ML-DFT-r2SCAN predicts that IrSr in contact with a-SiO2 (remark: a learned potential made the glass; this method failed a lab check) has an effective work function (EWF) of 2.92 eV.